{"compound": "MgCd7Se8", "space_group": "F-43m", "system": "interstitial Se", "method": "ML-r2SCAN with HSE06 band edges", "remark": "further charges may be stable", "(0/+1) thermodynamic transition level above the valence band edge [eV]": 0.4}